| formula | symmetry | theory | volume-normalised absorption cross-section of a small spherical particle in water over 400–700 nm [μm²/μm³] |
|---|---|---|---|
| Sc12Ge2Sb3Te9O | No. 194 | ML-r2SCAN+rVV10 | 11.9 |
| ScW2Ga | Cmcm | ML-r2SCAN | 12.6 |
| Sc2Zn4In2Ag7Sn2 | No. 156 | ML-r2SCAN | 13.5 |
| YMgTi2 | No. 99 | ML-r2SCAN | 16.5 |
| Ge3Be2 | No. 167 | ML-r2SCAN | 9.2 |
| HfNi6Ge4 | No. 187 | ML-r2SCAN | 14.9 |
| Mg4Co7P6 | No. 229 | ML-r2SCAN | 15.1 |
| LaIr2GeP | No. 129 | ML-r2SCAN | 14.5 |
| HfCoZn2 | No. 139 | ML-r2SCAN | 12.2 |
| Sr3Mg18V4Ga6Fe2 | No. 123 | ML-r2SCAN | 14.9 |
| Sr3La3Al6In4Ag5 | No. 71 | ML-r2SCAN | 16.8 |
| Y6Ge2OS3 | P4/mmm | ML-r2SCAN | 18.1 |
| PaMnPd7Au4 | No. 147 | ML-r2SCAN | 14.4 |
| La2FeGeN | No. 123 | ML-r2SCAN | 16.7 |
| MgZrPt2Y2 | No. 8 | ML-r2SCAN | 19.8 |
| Sr3Mn3Ni4Ag9P9 | P63mc | ML-r2SCAN | 15.2 |